compound & functional & remark & interfacial work of separation [J/m²] \\
\hline
bilayer Cd3S4 & ML-r²SCAN+rVV10 & this method failed a lab check & 0.377 \\